Approximate values from a learned model (not calculations).

With ML-r2SCAN+rVV10, we obtain for ZnSe(110) (F-43m)/ScAs(100) (Fm-3m) (remark: this method failed a lab check) a work of separation of 0.59 J/m². Calculations on P63/mmc Ta2AlC(0001) on I-42d CuGaS2(110) with ML-r2SCAN+rVV10 (remark: this method failed a lab check) yield a work of separation of 2.90 J/m². With ML-r2SCAN+rVV10, we obtain for NdAlO3(11-20) (R-3c)/CuAlO2(10-10) (P63/mmc) (remark: this method failed a lab check) a work of separation of 1.20 J/m². Calculations on NiMnSb(111) (F-43m)/Cu2ZnGeSe4(001) (I-42m) with ML-r2SCAN+rVV10 (remark: this method failed a lab check) yield a work of separation of 1.77 J/m². With ML-r2SCAN+rVV10, we obtain for Rb2S3(110) (Cmc21)/AgAlSe2(103) (I-42d), lattice match 2 (remark: this method failed a lab check) a work of separation of 0.55 J/m². With ML-r2SCAN+rVV10, we obtain for Im-3m K(100) on R-3c AlF3(10-11) (remark: this method failed a lab check) a work of separation of 0.97 J/m². With ML-r2SCAN+rVV10, we obtain for Fm-3m CaO(100) on P42/mnm GeO2(110) (remark: this method failed a lab check) a work of separation of 0.54 J/m². Calculations on YAg(110) (Pm-3m)/HgF2(110) (Fm-3m) with ML-r2SCAN+rVV10 (remark: this method failed a lab check) yield a work of separation of 5.06 J/m². Calculations on FeNi3(111) (Pm-3m)/Ag2GeO3(011) (P212121) with ML-r2SCAN+rVV10 (remark: this method failed a lab check) yield a work of separation of 2.24 J/m². Calculations on In(101) (I4/mmm)/Tl(0001) (P63/mmc), lattice match 3 with ML-r2SCAN+rVV10 (remark: this method failed a lab check) yield a work of separation of 0.92 J/m². Calculations on ScSb(100) (Fm-3m)/Bi2TeO6(010) (Cmce) with ML-r2SCAN+rVV10 (remark: this method failed a lab check) yield a work of separation of 1.99 J/m². With ML-r2SCAN+rVV10, we obtain for Fd-3m ZnAl2O4(100) on F-43m GaP(100), fit 2 (remark: this method failed a lab check) a work of separation of 2.64 J/m². With ML-r2SCAN+rVV10, we obtain for LaOCl(001) (P4/nmm)/PbZrO3(001) (Pbam) (remark: this method failed a lab check) a work of separation of 0.60 J/m². Calculations on P63/mmc Cr2AlC(0001) on P-3m1 Ag2F(01-11) with ML-r2SCAN+rVV10 (remark: this method failed a lab check) yield a work of separation of 3.09 J/m². Calculations on Li2S(110) (Fm-3m)/SrY2O4(001) (Pnma) with ML-r2SCAN+rVV10 (remark: this method failed a lab check) yield a work of separation of 0.98 J/m². Calculations on Pnna GeAsSe(001) on R-3m RbYS2(0001) with ML-r2SCAN+rVV10 (remark: this method failed a lab check) yield a work of separation of 0.21 J/m². Calculations on NaCl(100) (Fm-3m)/ZnO(11-20) (P63mc) with ML-r2SCAN+rVV10 (remark: this method failed a lab check) yield a work of separation of 0.84 J/m². With ML-r2SCAN+rVV10, we obtain for InN(0001)A (P63mc)/DyH2(111) (Fm-3m) (remark: this method failed a lab check) a work of separation of 2.45 J/m². Calculations on NdCd(110) (Pm-3m)/InGaP2(100) (P-4m2) [zincblende (110)] with ML-r2SCAN+rVV10 (remark: this method failed a lab check) yield a work of separation of 1.99 J/m². With ML-r2SCAN+rVV10, we obtain for Al2O3(100) (C2/m)/Nb3B2(110) (P4/mbm) (remark: this method failed a lab check) a work of separation of 1.56 J/m². Calculations on P42/mnm TaO2(100) on P3121 Te(10-10) with ML-r2SCAN+rVV10 (remark: this method failed a lab check) yield a work of separation of 0.51 J/m². Calculations on MoTe2(001) (P21/m)/TiSi(001) (Pnma) with ML-r2SCAN+rVV10 (remark: this method failed a lab check) yield a work of separation of 0.90 J/m². Calculations on VTc(110) (Pm-3m)/CsPbBr3(010) (Pnma) with ML-r2SCAN+rVV10 (remark: this method failed a lab check) yield a work of separation of 1.53 J/m². With ML-r2SCAN+rVV10, we obtain for I4/mmm In(110) on I4/mmm Mn3Ga(001) (remark: this method failed a lab check) a work of separation of 2.27 J/m².